# Values estimated by a neural network for materials that may not exist (not first-principles results)

formula, symmetry, case, theory, remark, result
GdMnFeO5, "Pbam, orthorhombic", -, ML-HSE06, -, electronic permittivity 5.4
"a-HfO2/largely disordered Zn3W interface, interfacial oxygen 4.5 nm⁻²", -, -, ML-r2SCAN, a learned potential made the glass; this method failed a lab check, effective work function 4.4 eV
cubic BaSnO3(100) covered by monoclinic TaAs2(20-1), -, -, ML-r2SCAN+rVV10 with HSE06 band edges, this method failed a lab check, electron barrier -0.2 eV
Co9Ni12Pt3Se24S5, R3m, -, ML-r2SCAN, -, estimated band gap 0.0 eV
non-crystalline CoSiSbSe (atomic ratio Co:Si:Sb:Se = 15:23:21:41), -, -, ML-r2SCAN+rVV10, a learned potential made the glass, formation energy -0.3 eV/atom
CsInO2, "R-3m, rhombohedral", oxygen vacancy, ML-DD-RSH-CAM, further charges may be stable, transition level above valence band (+1/0) 3.7 eV
Zr3Ru, "Cmcm, orthorhombic", -, ML-r2SCAN+rVV10, -, plasma frequency 3.2 eV
R-3m NaYS2(0001) on F-43m ZnS(110), -, -, ML-r2SCAN+rVV10 with HSE06 band edges, -, valence offset (film less substrate) 2.4 eV
"cubic antiperovskite K3OI(100) covered by 3C-Ag(100), lattice match 2", -, -, ML-r2SCAN+rVV10 with HSE06 band edges, this method failed a lab check, electron barrier 0.7 eV
orthorhombic OsP2(010)/cubic C(111) heterojunction, -, -, ML-r2SCAN+rVV10 with HSE06 band edges, -, valence offset (film less substrate) 0.1 eV
(10-10) benitoite-type KCdP3O9 surface, -, -, ML-r2SCAN, -, ionization potential 6.9 eV
(103) Ta8Al9Ga3N5 surface, "I4mm, tetragonal", -, ML-r2SCAN, -, surface energy 1.8 J/m²
CoBi2RuRh2O12, "Pmmm, orthorhombic", -, ML-r2SCAN, -, bulk modulus 186 GPa
La3Si2O8I, "C2/c, monoclinic", "I_i migration, ion charge: -1, path: the easiest", ML-HSE06 on a learned potential's paths, -, migration barrier 0.3 eV
Tb3FeAlS7, "P6_3, hexagonal", "neutral sulfur vacancy, S-rich", ML-r2SCAN+rVV10, -, formation energy 3.6 eV
CuAu(101)/SrO-terminated SrTiO3(001) (cubic perovskite structure) interface, -, -, ML-r2SCAN+rVV10 with HSE06 band edges, -, electron barrier 1.5 eV
"Ga0.75In0.25Sb/ZnTe heterojunction, pseudomorphic on InP(110)", -, -, ML-HSE06 with spin–orbit coupling, this method failed a lab check, hole barrier from the first layer into the second 1.0 eV
"Ga0.3125In0.6875As/Al0.4375Ga0.5625As0.625Sb0.375 heterojunction, pseudomorphic on GaAs(110)", -, -, ML-HSE06 with spin–orbit coupling, this method failed a lab check, hole barrier from the first layer into the second -0.1 eV
RbReO4, I41/a, -, ML-PBE0, -, static dielectric constant 4.9
amorphous Lu86Cu14 oxide, -, -, ML-r2SCAN with HSE06's shift, a learned potential made the glass; this method failed a lab check, estimated Tauc gap 4.1 eV
(101) InV3O9 surface, "P2_1/m, monoclinic", -, ML-r2SCAN, -, ionization potential 8.2 eV
film of ScSn2 on Ga2AsP(001), -, -, ML-r2SCAN, -, interface energy 0.0 J/m²
(110) BiPd2Au4 surface, "I4/mmm, tetragonal", -, an ML model of the study of adsorption in HSE06+D4 (starting from r2SCAN+rVV10's structures), -, adsorption energy of CO by HSE06+D4 -1.1 eV
film of Pt3Pb on H-terminated diamond(100), -, -, ML-r2SCAN with HSE06 band edges, this method failed a lab check, electron barrier 4.8 eV
RhPS, "P2_1/c, monoclinic", at T = 300 K, ML-r2SCAN, -, isotopically pure lattice thermal conductivity 43 W/(m K)
(10-13) Ga4B3Te3P5 surface, "P6_3/mmc, hexagonal", -, ML-RPBE, -, adsorption energy of O by RPBE -0.2 eV
Zr3BN5, Pmmm, -, ML-r2SCAN, -, bulk modulus 216 GPa
film of ScIn3 on AlGaSb2(001), -, -, ML-r2SCAN with HSE06 band edges, this method failed a lab check, electron barrier 0.2 eV
La4Al2O9, "P2_1/c, monoclinic", magnesium dopant on an aluminum site, ML-r2SCAN with HSE06 band edges, further charges may be stable, transition level above valence band (0/-1) 1.2 eV
NiRh5, "Pmmn, orthorhombic", -, ML-r2SCAN, -, plasma frequency 5.1 eV
(10-17) Mn2NbS6 surface, "R-3, rhombohedral", -, ML-vdW-DF-cx, -, work function 5.7 eV
SrNa2S2, "P-3m1, trigonal", -, ML-r2SCAN, without LO-TO splitting, highest zone-center phonon frequency 251 cm⁻¹